Estimated by a model fitted to DFT

With ML-estimated r²SCAN+rVV10, we obtain for LiTl(110) (Pm-3m) with an Al(111) (Fm-3m) overlayer a work of separation W_sep of 1.26 J/m^2.
Calculations on OsP2(010) (Pnnm) with a CrB(021) (Cmcm) overlayer with ML-estimated r²SCAN+rVV10 (remark: this method failed a lab check: work of separation) yield a work of separation W_sep of 4.59 J/m^2.
With ML-estimated r²SCAN+rVV10, we obtain for Fm-3m Rh2P(100) on Pm-3m ScAl3(100) a work of separation W_sep of 6.17 J/m^2.
With ML-estimated r²SCAN+rVV10, we obtain for La(001) on PbWO4(001) (scheelite structure) (remark: this method failed a lab check: a work of adhesion's change between two substrates) a work of separation W_sep of 1.63 J/m^2.
Calculations on Mo3Ge(100) (Pm-3n) with a ZrIr3(100) (Pm-3m) overlayer with ML-estimated r²SCAN+rVV10 yield a work of separation W_sep of 5.31 J/m^2.
Calculations on AgGaS2(101) (I-42d) with a SnF4(001) (I4/mmm) overlayer with ML-estimated r²SCAN+rVV10 yield a work of separation W_sep of 0.25 J/m^2.
Calculations on Mo3Si(111) (Pm-3n) with an YGe3(001) (Cmcm) overlayer with ML-estimated r²SCAN+rVV10 yield a work of separation W_sep of 3.54 J/m^2.
Calculations on Fm-3m ThN(100) on Pm-3n V3Sn(110) with ML-estimated r²SCAN+rVV10 yield a work of separation W_sep of 3.02 J/m^2.
Calculations on ThIr5(10-10) (P6/mmm) with a PdHg(111) (P4/mmm) overlayer with ML-estimated r²SCAN+rVV10 yield a work of separation W_sep of 3 J/m^2.
With ML-estimated r²SCAN+rVV10, we obtain for PbSe(110) (Fm-3m) with a Ti5Se4(100) (I4/m) overlayer (remark: this method failed a lab check: work of separation) a work of separation W_sep of 0.44 J/m^2.
With ML-estimated r²SCAN+rVV10, we obtain for Ti2GaC(0001) (P63/mmc) with a Pt2Si(101) (I4/mmm) overlayer a work of separation W_sep of 4.43 J/m^2.
With ML-estimated r²SCAN+rVV10, we obtain for K2Te(110) (Fm-3m) with a Sr2NBr(10-14) (R-3m) overlayer a work of separation W_sep of 0.38 J/m^2.